Estimated by a model fitted to DFT

Compound; Theory; Remark; Ideal work of separation (W_sep) [J/m²]
Nb₃Si₂(100) (P4/mbm)/CaBr₂(100) (Pnnm) junction; surrogate r²SCAN+rVV10; this method failed a lab check: work of separation; 0.74
AlB₂(0001) (P6/mmm)/Ti₂AlN(0001) (P6₃/mmc) junction; surrogate r²SCAN+rVV10; -; 6.99